Surrogate-model predictions

ML-r2SCAN+rVV10 predicts that tetragonal NbIr (110) with a cubic Co$_{2}$FeGa (100) overlayer has an ideal work of separation of 5.6 J/m2.
ML-r2SCAN+rVV10 gives cubic LaPb$_{3}$ (100) with a tetragonal In (101) overlayer an ideal work of separation of 1.3 J/m2.
ML-r2SCAN+rVV10 predicts that tetragonal ZrS (001) with a cubic ThRh$_{3}$ (100) overlayer has an ideal work of separation of 2.6 J/m2.
ML-r2SCAN+rVV10 predicts that rhombohedral Ga$_{2}$O$_{3}$ (01$\bar{1}$2) with an orthorhombic CdP$_{2}$ (010) overlayer has an ideal work of separation of 0.8 J/m2.
ML-r2SCAN+rVV10 predicts that Pm-3m LaZn(111) on P6/mmm TaB2(0001) has an ideal work of separation of 3.5 J/m2.
ML-r2SCAN+rVV10 gives Fd-3m LiZn(100) on Pm-3m LaAlO3(110) (remark: this method failed a lab check: work of separation) an ideal work of separation of 1.1 J/m2.
ML-r2SCAN+rVV10 gives tetragonal La$_{2}$BiO$_{2}$ (103) with a cubic LaZn (100) overlayer an ideal work of separation of 1.5 J/m2.
ML-r2SCAN+rVV10 predicts that tetragonal TiAl$_{3}$ (101) with a cubic Li (100) overlayer has an ideal work of separation of 2.1 J/m2.
ML-r2SCAN+rVV10 gives hexagonal TaS$_{2}$ (0001) with a cubic ScRh$_{3}$ (111) overlayer an ideal work of separation of 2.6 J/m2.
ML-r2SCAN+rVV10 gives cubic Ti$_{3}$AlC (100) with a cubic Mo (110) overlayer an ideal work of separation of 4.4 J/m2.
ML-r2SCAN+rVV10 predicts that P213 RhSi(100) on Fm-3m BaS(100) (remark: this method failed a lab check: work of separation) has an ideal work of separation of 1.4 J/m2.
ML-r2SCAN+rVV10 gives trigonal Ge$_{2}$As$_{2}$Te$_{5}$ (0001) with a tetragonal LaOF (101) overlayer an ideal work of separation of 0.4 J/m2.
ML-r2SCAN+rVV10 gives orthorhombic ZnSb (100) with a tetragonal ZnAl$_{2}$Se$_{4}$ (100) overlayer an ideal work of separation of 0.3 J/m2.
ML-r2SCAN+rVV10 predicts that cubic Ge (100) with a cubic ZrRh$_{3}$ (100) overlayer (remark: this method failed a lab check: work of separation) has an ideal work of separation of 4.4 J/m2.
ML-r2SCAN+rVV10 gives rhombohedral RbHoSe$_{2}$ (10$\bar{1}$4) with a rhombohedral KLaTe$_{2}$ (01$\bar{1}$2) overlayer an ideal work of separation of 0.4 J/m2.
ML-r2SCAN+rVV10 gives orthorhombic CrB (021) with a hexagonal MoP (10$\bar{1}$0) overlayer an ideal work of separation of 4.6 J/m2.
ML-r2SCAN+rVV10 gives orthorhombic BaZnOS (110) with a cubic BAs (111)B overlayer an ideal work of separation of 2.1 J/m2.
ML-r2SCAN+rVV10 gives orthorhombic BiCuS$_{2}$ (001) with a cubic ZrRu (100) overlayer (remark: this method failed a lab check: work of separation) an ideal work of separation of 3.4 J/m2.
ML-r2SCAN+rVV10 gives hexagonal InN (11$\bar{2}$0) with a cubic RuSe$_{2}$ (100) overlayer an ideal work of separation of 2.1 J/m2.
ML-r2SCAN+rVV10 gives tetragonal Zr$_{3}$GeO$_{8}$ (001) with a cubic Gd$_{2}$Ti$_{2}$O$_{7}$ (100) overlayer an ideal work of separation of 1.9 J/m2.
ML-r2SCAN+rVV10 predicts that Imma BaAg2(011) on F-43m CdS(110) (remark: this method failed a lab check: work of separation) has an ideal work of separation of 1.1 J/m2.
ML-r2SCAN+rVV10 predicts that F-43m GaP(110) on P42/mnm MgF2(110) has an ideal work of separation of 0.4 J/m2.
ML-r2SCAN+rVV10 gives P-6m2 MoP(0001) on Pm-3m NbIr3(111) an ideal work of separation of 5.5 J/m2.
ML-r2SCAN+rVV10 gives trigonal CaSb$_{2}$O$_{6}$ (10$\bar{1}$1) with a cubic Pb (111) overlayer (remark: this method failed a lab check: work of separation) an ideal work of separation of 0.9 J/m2.